Machine-learning estimates for known or invented materials.

ML-r²SCAN with spin–orbit coupling gives LuGaHfO₅ [No. 10] a valence spin splitting coefficient α of 0.0000 eV Å.
ML-r²SCAN with spin–orbit coupling gives KZn4As3 [R-3m] a valence spin splitting coefficient α of 0.0000 eV Å.
ML-r²SCAN with spin–orbit coupling predicts that Fr2CsScF6 [P321] has a valence spin splitting coefficient α of 0.1014 eV Å.
ML-r²SCAN with spin–orbit coupling predicts that strontium copper tellurate [No. 12] has a valence spin splitting coefficient α of 0.0000 eV Å.